All values below are estimates from a machine-learned model of what the named method would give, not calculations or measurements. Some random noise has been added.

For the total binding energy (neutral cluster relative to all its separate neutral parts, positive if bound) of the vacancy-dopant cluster BAsV in diamond-cubic Ge (Fd-3m), surrogate HSE06 yields 1.4 eV.
The surrogate HSE06 prediction for the pairing energy (neutral pair from neutral constituents, isolated defects minus complex) of Sr on B's site next to interstitial C in h-BN (P63/mmc) is 4.67 eV.
For reference, the surrogate r2SCAN interface segregation energy (referenced to the dopant inside the semiconductor, negative if the best interface site attracts it) for one oxygen atom in an interstitial position at the interface between a-Sc<sub>0.9</sub>Al<sub>0.1</sub>O<sub>1.5</sub> and Si(001) (remark: an idealized interface; a learned potential made the glass) is -1.1 eV.
With the surrogate HSE06 functional, the binding energy for neutral defects (isolated defects minus complex) for a nitrogen interstitial neighboring antimony substituting for carbon in 3C-silicon carbide works out to 1.2 eV.
Estimated dopant segregation energy for carbon on the Si sublattice at the plane of contact between Hf and Si(001) (remark: an idealized interface) (surrogate r2SCAN): about -1.7 eV.
With exchange and correlation described by surrogate r2SCAN, the work of adhesion (energy per area to part the interface into relaxed surfaces, leaving the impurity where the energy is lower) for Ag(111) deposited over fluorine at 0.83 monolayer coverage on GeO<sub>2</sub>(101) (rutile type) (remark: not checked against measurements) is about 1.30 J/m2.
